Machine-learning estimates, not calculations

estimated r2SCAN+rVV10 run on Ta(110) on PtSi(111) (MnP structure) (remark: this method has passed no lab check, and failed one on pairs that react) finished: ideal work of separation = 4 J m⁻²
estimated r2SCAN+rVV10 run on TiTe₂(0001)/tetragonal MoO₂(100) junction finished: ideal work of separation = 0.3 J m⁻²
estimated r2SCAN+rVV10 run on Pm-3m PrHg(111) on P42/nmc Nb4O5(100) finished: ideal work of separation = 2.8 J m⁻²
estimated r2SCAN+rVV10 run on Ta₂Si(101)/Ge₃N₄(101̄0) junction (remark: this method failed a lab check: work of separation) finished: ideal work of separation = 4.1 J m⁻²